Estimates, from a fitted model

Columns: ML-estimated band gap [electron-volts]; ML-estimated highest optical mode frequency [cm⁻¹]; ML-estimated enthalpy of formation from the elements [eV/at.]; ML-estimated static dielectric constant; ML-estimated Young's modulus [GPa]
LaO10RbTe4 is 3.62 774 -1.73 18.3 53
Zr0.89Cd0.11O2 is 5.09 741 -3.59 23.7 208
Li3LaSb2 (P-3m1, trigonal) is 0.57 334 -0.95 22.6 76
EuSbS3 is 1.17 329 -1.21 22.9 54
Li5NiTeO2 (P4/mmm) is 1.89 666 -1.51 10.7 75
DyNiO3 is 0.40 590 -2.53 22.5 189
CsBi3Te5 is 0.16 132 -0.38 80 37.1
Rb3Ag9(PSe4)4 is 1.98 430 -0.40 9.6 29.0
Pb(AuS)2 is 1.65 340 -0.23 24.2 31.3
O0.1Sb2Se2.9 is 1.14 289 -0.28 85 35.4
TlAg3ZrTe4 is 1.28 209 -0.43 12.5 26.9
MgCu2AsS4 is 2.11 396 -0.59 9.5 69
CuGd2MnO8Rb is 1.23 767 -2.38 15.6 105
BaLi2PbS4 is 2.19 410 -1.28 12.7 46.3
K0.3Cs0.7MgF3 (Pm-3m, cubic) is 10.49 490 -3.57 7.3 85
Ba3As3ClO10 is 4.87 911 -2.38 9.3 70
KAlTeO6 is 3.91 885 -1.95 8.0 120
VAs3O9 is 2.61 1031 -1.60 8.5 83
Ni0.92Hg0.08SO4 is 3.98 1278 -1.48 6.5 119
Na3Pr3P4S16 (P-1, triclinic) is 2.95 572 -1.24 11.5 44.6
CaGe2PtO6 is 2.69 839 -1.99 9.5 127
WS0.1Se1.9 is 1.63 360 -0.64 12.5 90
AsBr2La3O5 is 4.12 680 -3.01 13.7 81
Li4CaTeS6 is 2.23 441 -1.15 12.0 46.6
CsSnSb2As is 0.55 227 -0.32 19.0 31.9
Cd0.83Mg0.17Te is 1.81 252 -0.59 9.8 35.9
Te0.82Se0.18 is 0.53 169 -0.04 35.3 39.9
Lu2Se4Co is 1.24 227 -1.48 13.9 71
Mg3Te2MoO10 is 4.14 921 -2.13 9.9 81
LiCu2AsS4 is 1.93 431 -0.49 9.5 67
FeSeF is 1.53 389 -1.34 12.0 68
Eu2H3Cl (P-3m1) is 1.91 875 -1.25 11.3 63